Estimates, from a fitted model

Columns: ML-estimated static dielectric constant; ML-estimated optical dielectric constant; ML-estimated band gap [eV]; ML-estimated formation energy [eV/atom]
TlEuO(OH)$_{4}$, 11.5 3.9 3.0 -1.55
Ba$_{2}$Nb$_{0.94}$Zr$_{0.06}$InLa$_{0.036}$O$_{6.05}$, 30.8 4.5 3.7 -2.96
monoclinic Ga$_{2}$MnCoO$_{6}$ (space group P2$_{1}$/c), 14.6 5.1 1.7 -1.92
Ba1.6Sr0.4HoNbCe0.018O6.04 (space group Fm-3m), 39.5 4.4 3.8 -3.42
Na$_{2}$Tl$_{0.04}$C$_{0.96}$O$_{3}$, 8.3 2.3 4.9 -1.91
Hg$_{3}$Nd$_{2}$Te$_{12}$Zn$_{6}$, 16.9 10 1.0 -0.67
Ce4Mn2Be4SiO16, 14.3 4.1 2.5 -3.24
ScInO$_{3}$, 13.9 4.0 4.1 -2.92
CsTaO$_{3}$, 127 3.9 3.9 -2.87
BeAlGeO$_{4}$(OH), 7.1 2.9 6.4 -2.52
ZnCrAs2O7, 9.0 3.5 2.9 -1.75
Hf3ZrO8, 21.4 4.5 5.3 -3.87
CoO7Pd2Si2, 6.5 3.8 2.3 -1.99
BeBSiO$_{4}$(OH), 5.2 2.6 8.2 -2.69
Cs3NbI5Br3, 7.6 3.8 1.7 -1.37
MgTa$_{4}$Cu$_{4}$O$_{15}$, 27.1 4.7 2.4 -2.34
KBrO$_{2}$, 6.0 2.8 3.0 -0.82
In₃ErCa₄O₁₀, 16.1 3.7 4.3 -2.79
LiPrTe$_{2}$O$_{8}$, 12.9 3.7 3.5 -1.94
La2Zr2SiO9, 18.2 4.0 5.4 -3.72
Si$_{0.03}$C$_{0.97}$, 6.0 5.8 4.8 0.00
Br3N, 4.89 4.7 2.8 0.20
BaFe$_{2}$(PO$_{4}$)$_{2}$, 9.5 3.1 2.9 -2.51
YSbO$_{4}$, 13.3 3.8 4.3 -2.70